Predictions of a model fitted to DFT for materials that may not exist (not simulated directly):

crystal  symmetry  method  effective hole mass [m_e]
MgPb3S3Se  I-43m, cubic  ML-r2SCAN+rVV10  0.4
LiMgInCl6  P42nm  ML-r2SCAN  2.4
Ca2Na(O2)4  P-1  ML-r2SCAN  5
Ag4NiO6Te  Fd-3m, cubic  ML-r2SCAN+U  2.7
AuI6Tl  P-1, triclinic  ML-r2SCAN+rVV10  1.1
CdCsNaSe2  I-4m2, tetragonal  ML-r2SCAN+rVV10  1.2
GeHgO4Rb2  Fmm2, orthorhombic  ML-HSE06 + SOC  4
Ba3MnO9Pu2  P-3m1, trigonal  ML-r2SCAN  5
Ba2FO6YZn3  P-1, triclinic  ML-r2SCAN  2.6
CsF14RbSb2Sc2  P-1, triclinic  ML-r2SCAN  12
Sr3La2O5I2  P1  ML-r2SCAN+rVV10  4
F4HgZn  C2/c, monoclinic  ML-r2SCAN  4
Na2Sc2Se6Ti  C2/m, monoclinic  ML-r2SCAN  0.5
FeO2  Ima2, orthorhombic  ML-r2SCAN+U  4
KInSe2  R-3m  ML-r2SCAN  1.0
BiGaSe3  Pnma, orthorhombic  ML-r2SCAN+rVV10  1.2